Estimates for ideal, clean interfaces

Formula, Method, Work per unit area to separate the interface into two free surfaces [J m⁻²]
ZnCl2(100)/Sr3As4(010), ML-predicted r2SCAN+rVV10, 1.06
MgTiO3(0001)/AlF3(10-11), ML-predicted r2SCAN+rVV10, 0.74